Within ML-DFT-r2SCAN, AlIn4O12Sc3 [C2/m] (temperature: 300) is found to have a mean lattice thermal conductivity with one isotope of each element at 300 K by the Boltzmann equation in r2SCAN of 10.5 W/(m K).
Within ML-r2SCAN+rVV10, Mg2OP2Sr2 [I4/mmm] is found to have a mean lattice thermal conductivity with one isotope of each element at 300 K by the Boltzmann equation in r2SCAN of 7.4 W/(m K).
Within ML-DFT-r2SCAN, Bi2CaNiO10V2 [C2221] (T = 300 K) is found to have an isotopically pure lattice thermal conductivity of 1.40 W/(m K).
Within ML-DFT-r2SCAN, Na2O3S3SnW [P21] (T = 300 K) is found to have an isotopically pure lattice thermal conductivity of 1.27 W/(m K).
Within ML-DFT-r2SCAN, SrO2 [Pa-3] (at 300 K) is found to have an isotopically pure lattice thermal conductivity of 4.9 W/(m K).
N6Y2Zr3 [C2/m] was studied in ML-DFT-r2SCAN, where its mean lattice thermal conductivity with one isotope of each element at 300 K by the Boltzmann equation in r2SCAN equals 6.1 W/(m K).
Cs2MgSn [P21/m] (temperature: 300) was studied in ML-DFT-r2SCAN, where its mean lattice thermal conductivity with one isotope of each element at 300 K by the Boltzmann equation in r2SCAN equals 0.49 W/(m K).
Within ML-DFT-r2SCAN, GeO6Rb2Ta2 [P21] is found to have a mean lattice thermal conductivity with one isotope of each element at 300 K by the Boltzmann equation in r2SCAN of 2.69 W/(m K).